Surrogate-model predictions

According to ML-r2SCAN, Ca_B bound to a nearest-neighbour B vacancy, q = -4 in BN (F-43m) (zinc-blende) has a migration energy of 3.48 eV.
According to ML-estimated HSE06, a manganese atom at an interstitial site beside silicon on the oxygen site in bixbyite In2O3 has a binding energy of the complex formed via Si_O(+4) + Mn_i(+2) → Si_O–Mn_i(+6) of -1.54 eV.
According to ML-estimated HSE06, the nearest-neighbour configuration of one S atom in place of a host O atom and the O interstitial in beta-Ga2O3 (C2/m) has a binding energy (positive if they attract) (S_O(0) + O_i(0) → S_O–O_i(0)) of 0.58 eV.
According to ML-estimated HSE06, a single N atom replacing O as a nearest neighbour of the N_i defect in monoclinic HfO2 (P21/c) (remark: shallow levels aren't counted) has a location of ε(-2/-4) above the valence band edge of 4 eV.
At the estimated HSE06 level, the Y_Al substitutional defect with a single Ga atom replacing Al as its nearest neighbour in theta-Al2O3 shows an energy gain upon Ga_Al(0) + Y_Al(+1) → Ga_Al–Y_Al(+1) of 0.04 eV.
According to surrogate HSE06, Al on Si's site next to Cl on C's site in 4H-SiC (remark: shallow levels aren't counted) has a ε(-1/-2) referenced to the valence band edge of 3.14 eV.
According to estimated r2SCAN, Ni interstitial in the +1 charge state in silicon has a migration barrier of 0.19 eV.
At the estimated HSE06 level, substitutional Zn on the Hf site in the first coordination shell of C on the Hf sublattice in HfZrO4 (Pc) (an ordered alloy) shows a binding energy associated with C_Hf(+1) + Zn_Hf(0) → C_Hf–Zn_Hf(+1) of 1.33 eV.
At the surrogate HSE06 level, Re substituting for Zr directly beside Ga occupying one Zr site in monoclinic ZrO2 shows a binding energy (Fermi level at mid-gap) of 0.65 eV.
At the ML-predicted r2SCAN level, mobile interstitial Mn with charge +2 in AlN (wurtzite) shows a migration barrier of 2.06 eV.
According to estimated HSE06, F at an O site next to a N interstitial in α-quartz SiO2 (P3221) has a defect-pair binding energy for F_O(-1) + N_i(-1) → F_O–N_i(-2) of -0.2 eV.
According to surrogate HSE06, the Ga_i defect directly beside a single Ge atom replacing Ga in wurtzite GaN has a binding energy of the pair in charge state +4 of -1.53 eV.
According to ML-estimated HSE06, the nearest-neighbour configuration of substitutional Ta on the In site and the N interstitial in zinc-blende InP has a binding energy (positive if they attract) (Fermi level at the conduction band's bottom) of 0.93 eV.
At the ML-predicted r2SCAN level, the +5 state of interstitial Sb in Cu2O (Pn-3m) (cuprite) shows a migration barrier of 1.35 eV.
According to surrogate HSE06, O on N's site next to Zn on Si's site in β-Si3N4 has a fixed-charge binding energy (q = 0) of 1.57 eV.
According to ML-predicted HSE06, Fe on the Ga sublattice immediately neighbouring the Sc_Ga substitutional defect in In0.5Ga0.5As, with In and Ga in alternate (001) planes (the real alloy is mostly random) has a pair binding energy (Fe_Ga(-1) + Sc_Ga(0) → Fe_Ga–Sc_Ga(-1)) of 0.02 eV.